crystal, method, remark, formation energy [eV/atom]
glassy La25.8Al7.5Si6.4O55.5N4.8, ML-DFT (r2SCAN), a learned potential made the glass, -3.3
amorphous Mg58Ga27La15 oxide, ML-DFT (r2SCAN), a learned potential made the glass, -2.8